Estimated by a model fitted to DFT

[ML-predicted r2SCAN+rVV10] I4/mmm K2MgH4(001) on P2/c InNbO4(010): interface separation energy = 0.6 J/m²
[ML-predicted r2SCAN+rVV10] cubic SrTe (100)/tetragonal AgTaF6 (001) stack: interface separation energy = 0.92 J/m²
[ML-predicted r2SCAN+rVV10] tetragonal V3S (110)/cubic LaSn3 (100) stack: interface separation energy = 1.96 J/m²
[ML-predicted r2SCAN+rVV10] tetragonal WSi2 (101)/orthorhombic SrH2 (011) stack (remark: this method failed a lab check: work of separation): interface separation energy = 1.29 J/m²
[ML-predicted r2SCAN+rVV10] tetragonal ThOS (001)/orthorhombic CaZrO3 (010) stack: interface separation energy = 0.98 J/m²
[ML-predicted r2SCAN+rVV10] Pm-3m VIr3(100) on Pnma YScO3(100) (remark: this method failed a lab check: work of separation): interface separation energy = 2.47 J/m²
[ML-predicted r2SCAN+rVV10] cubic La (111)/hexagonal Ta2AlC (0001) stack: interface separation energy = 3.38 J/m²
[ML-predicted r2SCAN+rVV10] orthorhombic BaZnOS (010)/tetragonal LaOF (100) stack: interface separation energy = 0.53 J/m²
[ML-predicted r2SCAN+rVV10] monoclinic Ni3Sn4 (100)/cubic K3OI (100) stack (remark: this method failed a lab check: work of separation): interface separation energy = 1.69 J/m²
[ML-predicted r2SCAN+rVV10] hexagonal ZrNi3 (10-10)/cubic ThN (100) stack: interface separation energy = 2.98 J/m²
[ML-predicted r2SCAN+rVV10] hexagonal Co (0001)/rhombohedral Ca2PI (10-14) stack (remark: this method failed a lab check: work of separation): interface separation energy = 1.56 J/m²
[ML-predicted r2SCAN+rVV10] orthorhombic Y4C5 (010)/cubic LaTe (100) stack: interface separation energy = 1.7 J/m²